Estimated by a model fitted to DFT

| formula | functional | remark | interfacial work of separation [J m-2] |
|---|---|---|---|
| BiOBr(001) (P4/nmm)/MgSe₂(100) (Pa3̄) | surrogate r2SCAN+rVV10 | - | 0.22 |
| ScAl₃(100) (Pm3̄m)/CdZnTe₂(001) (P4̄m2) [zincblende (100)] | surrogate r2SCAN+rVV10 | this method failed a lab check: work of separation | 0.9 |